ML-r2SCAN predicts that Mo2N on 4H-SiC(000-1) has an interface energy E_int of 1.10 J/m^2.

ML-r2SCAN gives dilute-limit Zr incorporation in vanadium metal in P63/mmc a heat of solution with respect to the pure elemental solute of 0.95 eV.

an ML model of the study of a defect (r2SCAN+rVV10, against HSE06's band edges) gives zinc-site copper (Cu_Zn) in Zn3Re4Si5O6N10 in R3m (remark: further charges may be stable) a formation energy of the defect with the Fermi level at mid-gap, under growth conditions that favour it of 0.86 eV.

ML-r2SCAN and r2SCAN+rVV10 gives KBe3Cd3SbS8 in P-1 a static dielectric constant ε_0 of 12.0.

ML-r2SCAN gives a dilute Ga solute in Rh in Fm-3m a heat of solution with respect to the pure elemental solute of -1.23 eV.

ML-r2SCAN predicts that Zr5FeSb2 (1 0 0) in I4/mcm has a workfunction of 4.00 eV.

ML-r2SCAN gives crystalline HfTiN2/Al2O3, interfacial oxygen 4.5 nm⁻² (remark: a learned potential made the glass; this method failed a lab check) an effective work function of the metal on the dielectric of 4.87 eV.

ML-PBEsol gives VSn2 in Fddd an electrical resistivity at 300 K of 124 μΩ cm.

ML-r2SCAN gives Ca2CuO2(AsO4) in P1 a shear modulus G of 30.6 GPa.

ML-r2SCAN+rVV10 gives Li2TaN2I (02-21) in P-3m1 a surface energy γ of 0.55 J/m^2.

ML-r2SCAN gives Sr7CaTi7SiO24 in R3 a bulk elastic modulus of 158 GPa.

ML-r2SCAN gives the TiNi2Ga/GaN(0001) interface an interface energy E_int of 1.38 J/m^2.